Estimated by a model fitted to DFT

crystal & method & remark & interfacial work of separation [J m-2] \\
\hline
P63/mmc Hf2S(10-12) on Pna21 MgGeN2(100) & estimated r2SCAN+rVV10 & this method failed a lab check: work of separation & 2.82 \\
RbGeI3 (110) on top of TiNiSn (110) & estimated r2SCAN+rVV10 & - & 1.37 \\
Mo2B (001) on top of SrRuO3 (010) & estimated r2SCAN+rVV10 & - & 5.58 \\
BaTe3 (001) on top of BaO2 (001) & estimated r2SCAN+rVV10 & - & 0.25 \\
I4/mcm W2B(101) on I-42d AgInSe2(110) & estimated r2SCAN+rVV10 & this method failed a lab check: work of separation & 2.39 \\
Co2AlSi2 (0001) on top of CsN3 (100) & estimated r2SCAN+rVV10 & this method failed a lab check: work of separation & 0.51 \\
I-42d CuInSe2(110) on C2/m BiSe2(100) & estimated r2SCAN+rVV10 & - & 0.7 \\
Al (110) on top of Nb21S8 (110) & estimated r2SCAN+rVV10 & - & 3.82 \\
interface between La (111) and Ta-terminated TaB2 (0001) (aluminium diboride structure) & estimated r2SCAN+rVV10 & this method has passed no lab check, and failed one on pairs that react & 3.13 \\
InSbS3 (001) on top of LaN (100) & estimated r2SCAN+rVV10 & - & 0.75 \\
Pm-3m RuAl(111) on Cmcm TaB(010) & estimated r2SCAN+rVV10 & - & 5.71 \\
CrSb (0001) on top of NiSi (001) & estimated r2SCAN+rVV10 & - & 2.35 \\
Ta5Ge3 (110) on top of PdHg (101) & estimated r2SCAN+rVV10 & - & 3.02 \\
Pm-3m PdCu3(100) on Pnma SrHfO3(101) & estimated r2SCAN+rVV10 & this method failed a lab check: work of separation & 1.44 \\
Hf3Al3C5 (0001) on top of In (110) & estimated r2SCAN+rVV10 & - & 1.94 \\
Ag3Sn (100) on top of GaAs (110) & estimated r2SCAN+rVV10 & this method failed a lab check: work of separation & 0.9 \\
Fm-3m Ag(100) on Fd-3m ScNi2(111) & estimated r2SCAN+rVV10 & - & 2.61 \\
TaAs (101) on top of Zn2SnO4 (100) [spinel (110)] & estimated r2SCAN+rVV10 & this method failed a lab check: work of separation & 2.55 \\
LiPd (10-10) on top of FeCo (110) & estimated r2SCAN+rVV10 & - & 3.76 \\
P42/mnm CrO2(101) on I41/amd Sn(101) & estimated r2SCAN+rVV10 & - & 1.19 \\
Y5Ge3 (0001) on top of VTc (111) & estimated r2SCAN+rVV10 & - & 3.27 \\
SrPd5 (11-21) on top of HoRh (110) & estimated r2SCAN+rVV10 & - & 2.99 \\
VNi3 (101) on top of SrTiO3 (100) & estimated r2SCAN+rVV10 & this method failed a lab check: work of separation & 3.11 \\
Cu2CdSiTe4 (103) on top of LiBr (100) & estimated r2SCAN+rVV10 & - & 0.2 \\